Learned estimates of DFT results (not simulated directly):

an ML model of the study of a defect (r2SCAN+rVV10, against HSE06's band edges) predicts that a bismuth dopant on a tellurium site in MgZnTe2 (space group P-4m2) (remark: further charges may be stable) has a defect formation energy E_f (EF at midgap, most favorable chemical potentials) of 1.16 eV. ML-r2SCAN with HSE06 band edges predicts that a phosphorus dopant on a scandium site in Sc3Ga5O12 (space group Ia-3d) (growth conditions most conducive to defect formation) (remark: further charges may be stable) has a formation energy (EF = Eg/2) of 2.03 eV.